Machine-learning estimates, not calculations

ML-r2SCAN+rVV10 run on film of P6_3/mmc vanadium aluminum carbide (10-10) on I4/mmm protactinium(110) finished: work of separation = 3.13 J m⁻²
ML-r2SCAN+rVV10 run on Pnma PtGe(011) on Pbam PbZrO3(011) (remark: this method failed a lab check: work of separation) finished: work of separation = 1.26 J m⁻²
ML-r2SCAN+rVV10 run on lithium metasilicate (100) covered by calcium(111) (remark: this method failed a lab check: a work of adhesion's change between two substrates) finished: work of separation = 0.56 J m⁻²
ML-r2SCAN+rVV10 run on P42/mnm TaO2(110) on I4/mmm K2MgH4(001) (remark: this method failed a lab check: work of separation) finished: work of separation = 0.79 J m⁻²
ML-r2SCAN+rVV10 run on Cmcm CaTi2O4(021) on P63/mmc Tl(0001) finished: work of separation = 1.65 J m⁻²
ML-r2SCAN+rVV10 run on film of Pmmn copper monotelluride (001) on P4_2/mnm molybdenum dioxide (101) finished: work of separation = 0.62 J m⁻²
ML-r2SCAN+rVV10 run on Si-terminated trimolybdenum silicide (110) covered by calcium(001) (remark: this method has passed no lab check, and failed one on pairs that react) finished: work of separation = 2.18 J m⁻²
ML-r2SCAN+rVV10 run on film of Im-3m chromium(100) on I4/mmm barium peroxide (001) (remark: this method failed a lab check: work of separation) finished: work of separation = 4.54 J m⁻²
ML-r2SCAN+rVV10 run on film of Cmcm vanadium monoboride (010) on P6_3/mmc titanium(0001) finished: work of separation = 5.34 J m⁻²
ML-r2SCAN+rVV10 run on film of Fd-3m iron(II,III) oxide (100) on Pm-3m VTc(110) finished: work of separation = 2.77 J m⁻²
ML-r2SCAN+rVV10 run on film of Fm-3m platinum(110) on Fddd RuGa2(010) (remark: this method failed a lab check: work of separation) finished: work of separation = 3.91 J m⁻²
ML-r2SCAN+rVV10 run on film of Fm-3m palladium(110) on Pbam Bi2Al4O9(001) (remark: this method failed a lab check: work of separation) finished: work of separation = 0.96 J m⁻²
ML-r2SCAN+rVV10 run on film of Fm-3m indium monotelluride (111) on F-43m gallium antimonide (111)B (remark: this method failed a lab check: work of separation) finished: work of separation = 0.87 J m⁻²
ML-r2SCAN+rVV10 run on film of Fm-3m gadolinium antimonide (100) on P6_3/mmc Pm(0001) finished: work of separation = 2.26 J m⁻²
ML-r2SCAN+rVV10 run on film of Fm-3m cobalt(100) on Pnma titanium monosilicide (110) finished: work of separation = 4.13 J m⁻²
ML-r2SCAN+rVV10 run on Al(001) on MgWO4(010) (wolframite structure) (remark: this method failed a lab check: a work of adhesion's change between two substrates) finished: work of separation = 0.7 J m⁻²